Surrogate-model predictions for real and hypothetical materials (not calculations)

[ML-r2SCAN+U] orthorhombic KV(HAsO3)2 (Cmc2_1), evaluated at temperature T = 300 K: isotopically pure lattice thermal conductivity = 1.60 W/(m K)